Machine-learning estimates, not calculations

{"compound": "Im-3m Nb(111) on P-62m TaN(10-10)", "method": "ML-r2SCAN+rVV10", "ideal work of separation [J/m²]": 4.86}
{"compound": "I4/mcm Cr5B3(001) on C2/c LiTa3O8(110)", "method": "ML-r2SCAN+rVV10", "remark": "this method failed a lab check: work of separation", "ideal work of separation [J/m²]": 2.44}
{"compound": "NdMg2 (110) (Fd-3m) on Al (110) (Fm-3m)", "method": "ML-r2SCAN+rVV10", "ideal work of separation [J/m²]": 2.06}
{"compound": "Cu (110) (Fm-3m) on Nb3Te (111) (Pm-3n)", "method": "ML-r2SCAN+rVV10", "ideal work of separation [J/m²]": 3.85}